Surrogate-model predictions

[ML-estimated r²SCAN+rVV10] TiTc (100) on a Co2MnGe (100) substrate: work of separation = 5.6 J/m²
[ML-estimated r²SCAN+rVV10] VIr3 (100) on a PtGe (001) substrate: work of separation = 4.1 J/m²